Machine-learning estimates, not calculations

formula & space group & system & functional & remark & result \\
\hline
4H-SiC & - & Be on Si's site next to interstitial N & ML-estimated HSE06 & shallow levels aren't counted & -1/-2 charge-state transition energy above the VBM 2.58 eV \\
HfO2 & Pca21 & complex of B substituting for Hf and F on the O site & ML-estimated HSE06 & shallow levels aren't counted & (+1/0) level measured from the valence band maximum 0.91 eV \\
monoclinic ZrO2 & P21/c & Mg_Zr substitution next to Nb replacing a Zr atom & estimated HSE06 & shallow levels aren't counted & thermodynamic -2/-3 level above the valence band 4.84 eV \\
2H-MoS2 & - & In on Mo's site next to Si on S's site & estimated HSE06 & shallow levels aren't counted & -1/-2 charge-state transition energy above the VBM 0.67 eV \\
bulk 2H-WSe2 & - & substitutional Ga on the W site adjacent to S substituting for Se & ML-estimated HSE06 & shallow levels aren't counted & position of the +1/0 level above the VBM 0.03 eV \\
bixbyite In2O3 & Ia-3 & C substituting for In paired with an extra, interstitial Na atom & surrogate HSE06 & shallow levels aren't counted & +3/+2 level, VBM-referenced 0.08 eV \\
β-Ga2O3 & C2/m & interstitial H next to interstitial vanadium (V, which isn't a vacancy) & surrogate hybrid DFT (HSE06) & shallow levels aren't counted & transition level above valence band (+4/+3) 1.64 eV \\
silicon & - & Cu interstitial beside a Sr_Si substitution & ML-HSE06 & shallow levels aren't counted & ε(+1/0) referenced to the valence band edge 0.58 eV \\
corundum (Al2O3) & - & Si_Al-Sr_Al pair & ML-HSE06 & shallow levels aren't counted & +2/+1 charge-state transition energy above the VBM 0.48 eV \\
bixbyite Y2O3 & - & Ta-on-Y substitution adjacent to one Li atom in an interstitial position & surrogate HSE06 & shallow levels aren't counted & energy of the +3/+2 transition above the valence band top 4.17 eV \\
HfZrO4 & Pc & nearest-neighbor pair of a sodium interstitial and substitutional calcium on the hafnium sublattice, an ordered alloy & surrogate HSE06 & shallow levels aren't counted & transition level above valence band (-1/-3) 5.53 eV \\
wurtzite ZnO & P63mc & F interstitial beside Ag substituting for Zn & ML-estimated HSE06 & shallow levels aren't counted & energy of the 0/-1 transition above the valence band top 0.8 eV \\